Calculated results with some random noise added

{"compound": "Ge", "system": "substitutional In atom paired with a substitutional N atom", "method": "approximate HSE06", "Eb for neutral pair from neutral constituents (energy released on pairing) [eV]": 1.53}
{"compound": "AlN", "system": "Be at the Al position paired with a N-site vacancy", "method": "approximate HSE06", "Eb for Be_{Al}⁰ + V_{N}¹⁺ ⇌ (Be_{Al}-V_{N})¹⁺ (energy released on pairing) [eV]": 2.01}
{"compound": "ZnGaInO₄", "space_group": "P2/m", "system": "F at the O position paired with Li at the Zn position, ordered arrangement of the alloy atoms", "method": "approximate HSE06", "Eb for F_{O}¹⁺ + Li_{Zn}¹⁺ ⇌ (F_{O}-Li_{Zn})²⁺ (energy released on pairing) [eV]": -0.2}
{"compound": "tetragonal SnO", "system": "Na at the Sn position paired with Na at the Sn position", "method": "approximate HSE06", "Eb for Fermi level at the conduction band minimum (energy released on pairing) [eV]": -0.03}
{"compound": "HfO2", "space_group": "Pca21", "system": "F on O's site next to La on Hf's site", "method": "approximate HSE06", "Eb for neutral pair from neutral constituents (energy released on pairing) [eV]": 5.03}
{"compound": "beta-Ga₂O₃", "space_group": "C2/m", "system": "Ca at the Ga position paired with a Ga-site vacancy", "method": "approximate HSE06", "remark": "Ca_Ga–v_Ga can rearrange into a lower defect; v_Ga can rearrange into a lower defect", "Eb for Ca_{Ga}¹⁻ + V_{Ga}⁰ ⇌ (Ca_{Ga}-V_{Ga})¹⁻ (energy released on pairing) [eV]": 1.07}
{"compound": "wurtzite ZnO", "space_group": "P63mc", "system": "S on O's site next to S on O's site", "method": "approximate HSE06", "Eb for neutral pair from neutral constituents (energy released on pairing) [eV]": -0.12}
{"compound": "SiC", "space_group": "P63mc", "system": "Sb migration by the interstitial mechanism, 4H, charge +3", "method": "approximate r2SCAN", "migration barrier in the (0 0 1) plane [eV]": 3.86}